Estimated by a model fitted to DFT

anatase titanium dioxide in I4$_1$/amd, No. 141, Pt diffusing interstitially, neutral charge state by ML-DFT-r2SCAN => migration barrier 1.32 eV
ferroelectric orthorhombic hafnium oxide, S$_{\mathrm{O}}$–Ti$_{\mathrm{Hf}}$ complex by surrogate DFT-HSE06 => pairing energy (Fermi energy at mid-gap, > 0 is attractive) 0.79 eV
diamond cubic silicon, F$_{\mathrm{Si}}$–S$_{\mathrm{Si}}$ complex by ML-estimated DFT-HSE06 => pairing energy (neutral pair from neutral constituents, > 0 is attractive) 2.97 eV
molybdenite (molybdenum disulfide) in P6$_3$/mmc, No. 194, Cl$_{\mathrm{i}}$–Mo$_{\mathrm{i}}$ complex by ML-predicted DFT-HSE06 => pairing energy (Cl$_{\mathrm{i}}^{×}$ + Mo$_{\mathrm{i}}^{•}$ ⇌ (Cl$_{\mathrm{i}}$-Mo$_{\mathrm{i}}$)$^{•}$, > 0 is attractive) 1.11 eV